Properties predicted by machine learning for known or invented materials (not calculations).

| Crystal | Space group | Theory | Remark | Predicted smallest direct band-gap energy E_g,dir [eV] |
|---|---|---|---|---|
| monoclinic PmSmMgSiO6 | #4 | ML-hybrid DFT (HSE06) | 4f levels left out | 6.51 |
| rhombohedral Na4Mn2AgCl5OF4 | #160 | ML-r2SCAN+U | - | 0.75 |